Estimated by a model fitted to DFT

Crystal; Method; Remark; W_sep [J/m^2]
P6_3/mmc Cd(0001)/Fm-3m CaTe(100); ML-estimated r2SCAN+rVV10; this method failed a lab check: work of separation; 0.49
Fm-3m Th(111) on P63/mcm Ti5Si3(0001); ML-estimated r2SCAN+rVV10; -; 2.75
Pm-3m HoRh(110) on Fm-3m DyH2(110); ML-estimated r2SCAN+rVV10; -; 1.63
Pm-3n V3Si(111)/P-3m1 Sb2Te(0001); ML-estimated r2SCAN+rVV10; -; 2.71
P-31c Ti3O(10-10) on I41/amd TiO2(101); ML-estimated r2SCAN+rVV10; this method failed a lab check: work of separation; 2.62
Ir(111) deposited on BiOCl(001); ML-estimated r2SCAN+rVV10; this method failed a lab check: a work of adhesion's change between two substrates; 0.43
Cmcm CrB(010)/P-6m2 WC(11-20); ML-estimated r2SCAN+rVV10; -; 5.7
Pm-3m PrHg(110)/Pnma YFeO3(110); ML-estimated r2SCAN+rVV10; this method failed a lab check: work of separation; 2.23
Pm-3m MgPd(110)/F-43m GaSb(110); ML-estimated r2SCAN+rVV10; this method failed a lab check: work of separation; 1.48
Im-3m Fe(111) on P-62m TaN(10-10); ML-estimated r2SCAN+rVV10; -; 3.92
F-43m CuCl(110)/R-3m Bi2Te2Se(0001); ML-estimated r2SCAN+rVV10; -; 0.26
P-31c Ti6O(0001)/Fd-3m Si(111); ML-estimated r2SCAN+rVV10; this method failed a lab check: work of separation; 3.93
Ru(0001) deposited on NaTaO3(010); ML-estimated r2SCAN+rVV10; this method failed a lab check: a work of adhesion's change between two substrates; 0.94
Fd-3m HfW2(110)/Cmcm TiSi2(021); ML-estimated r2SCAN+rVV10; -; 4.76
Cmmm CdUO4(010)/Fm-3m KCl(100); ML-estimated r2SCAN+rVV10; -; 0.31
Pm-3m FeRh(100) on Pm-3m NdB6(111); ML-estimated r2SCAN+rVV10; -; 3.14
P-6m2 ZrTe(10-11) on I41/amd HfSiO4(101); ML-estimated r2SCAN+rVV10; this method failed a lab check: work of separation; 1.8
P63/mcm Hf5Ge3(10-11) on P-3m1 CaI2(0001); ML-estimated r2SCAN+rVV10; this method failed a lab check: work of separation; 0.31
Cu3Au(111) deposited on Ti-ended Ti2SC(0001); ML-estimated r2SCAN+rVV10; this method has passed no lab check, and failed one on pairs that react; 3.88
Pbcn V2C(110)/R-3m Y2C(10-14); ML-estimated r2SCAN+rVV10; -; 3.01
Fd-3m LaRh2(110) on Fd-3m LuRh2(100); ML-estimated r2SCAN+rVV10; -; 3.53
Pm-3m YMg(110)/I4/m Zr5Te4(100); ML-estimated r2SCAN+rVV10; -; 1.25
P6_3mc CdBr2(0001)/P-3m1 CaMg2Sb2(0001); ML-estimated r2SCAN+rVV10; -; 0.25
Cmcm Gd3NbO7(010)/I-42m Cu2ZnGeS4(001); ML-estimated r2SCAN+rVV10; -; 0.73
Pnnm CaBr2(010) on Fm-3m Na2Te(111); ML-estimated r2SCAN+rVV10; -; 0.21
F-43m AlAs(110) on Fd-3m Y2Ti2O7(110); ML-estimated r2SCAN+rVV10; -; 0.94
Pm-3m YZn(110)/Fm-3m TiC(100); ML-estimated r2SCAN+rVV10; -; 2.56
Im-3m Nb(110)/P-4m2 Ga2AsP(001) [zincblende (100)]; ML-estimated r2SCAN+rVV10; this method failed a lab check: work of separation; 3.02
Fm-3m Mg2Sn(111)/P-3m1 Mg3Sb2(0001); ML-estimated r2SCAN+rVV10; -; 1.39
P6_3/mmc Ti2GaC(0001)/Pm-3m Cu3Au(111); ML-estimated r2SCAN+rVV10; -; 4.13
Pbam Ru5Si3(010)/P6/mmm YSi2(11-20); ML-estimated r2SCAN+rVV10; -; 3.48
Cmcm ScGe(010)/I222 Ag2BaSnS4(100); ML-estimated r2SCAN+rVV10; this method failed a lab check: work of separation; 1.29